Estimated by a model fitted to DFT

formula	method	remark	ideal work of separation [J m-2]
hexagonal WN (0001) on top of cubic ScPt$_3$ (100)	ML-estimated r²SCAN+rVV10	-	5.38
cubic Bi$_2$Ru$_2$O$_7$ (100) on top of cubic Pb (110)	ML-estimated r²SCAN+rVV10	-	1.31
cubic YAg (110) on top of cubic V$_3$Sn (110)	ML-estimated r²SCAN+rVV10	-	3.27
Cu (111)/Ca-terminated CaSnO$_3$ (010)	ML-estimated r²SCAN+rVV10	this method failed a lab check: a work of adhesion's change between two substrates	0.98
Cr (110)/MgWO$_4$ (010)	ML-estimated r²SCAN+rVV10	this method failed a lab check: a work of adhesion's change between two substrates	1.47
trigonal BaMg$_2$As$_2$ (0001) on top of TiO$_2$ (112) (I4$_1$/amd)	ML-estimated r²SCAN+rVV10	-	0.78
Im-3m Nb(111) on P63/mmc Lu(0001)	ML-estimated r²SCAN+rVV10	-	3.3
tetragonal CdSnP$_2$ (110) on top of tetragonal AlInAs$_2$ (100) [zincblende (110)]	ML-estimated r²SCAN+rVV10	-	1.77
tetragonal Ca$_2$ZnN$_2$ (110) on top of rhombohedral MgCN$_2$ (01$\bar{1}$2)	ML-estimated r²SCAN+rVV10	-	0.66
I4/m Ta4N5(001) on P41212 Ti5Si4(001)	ML-estimated r²SCAN+rVV10	-	3.12
tetragonal MoB (001) on top of cubic MgO (100)	ML-estimated r²SCAN+rVV10	this method failed a lab check: work of separation	0.66
cubic Cu (110) on top of cubic YH$_2$ (111)	ML-estimated r²SCAN+rVV10	-	1.92